compound, space group, functional, formation energy E_f calculated with spin–orbit coupling (SOC) [eV/atom]
rhombohedral CsTl2LaF6, "R-3, No. 148", ML-r2SCAN, -3.04
tetragonal Ti2Sn2PdPt3, "P4/nmm, No. 129", ML-r2SCAN, -0.69